Values estimated by a neural network:

| Crystal | Functional | Remark | Predicted Tauc-plot optical bandgap [eV] |
|---|---|---|---|
| non-crystalline Al0.54W0.29B0.17O1.05N0.59 | ML-r²SCAN with HSE06's shift | a learned potential made the glass; this method failed a lab check | 3.63 |
| non-crystalline SnO2-Al2O3-In2O3-WO3 (molar ratio 48.1:15.6:14.3:22.1) | ML-r²SCAN with HSE06's shift | a learned potential made the glass; this method failed a lab check | 3.61 |
| non-crystalline Si0.69Zr0.22W0.09O1.57N0.35 | ML-r²SCAN with HSE06's shift | a learned potential made the glass; this method failed a lab check | 4.19 |
| non-crystalline Te62Ge24Si14 | ML-r²SCAN with HSE06's shift | a learned potential made the glass; this method failed a lab check | 0.66 |
| non-crystalline AlO0.26N0.83 | ML-r²SCAN with HSE06's shift | a learned potential made the glass; this method failed a lab check | 3.90 |
| non-crystalline Si0.65Al0.26B0.09O0.82N0.67 | ML-r²SCAN with HSE06's shift | a learned potential made the glass; this method failed a lab check | 5.23 |
| amorphous B61Pb39 oxide | ML-r²SCAN with HSE06's shift | a learned potential made the glass; this method failed a lab check | 4.02 |
| non-crystalline As37Te33Al21Se9 | ML-r²SCAN with HSE06's shift | a learned potential made the glass; this method failed a lab check | 1.08 |
| non-crystalline In2O3-BaO-WO3 (molar ratio 39.9:44.8:15.4) | ML-r²SCAN with HSE06's shift | a learned potential made the glass; this method failed a lab check | 3.29 |
| non-crystalline Se40As34Hf26 | ML-r²SCAN with HSE06's shift | a learned potential made the glass; this method failed a lab check | 1.76 |
| amorphous Ti66Pb34 oxide | ML-r²SCAN with HSE06's shift | a learned potential made the glass; this method failed a lab check | 3.61 |
| non-crystalline S51As35Mo14 | ML-r²SCAN with HSE06's shift | a learned potential made the glass; this method failed a lab check | 1.66 |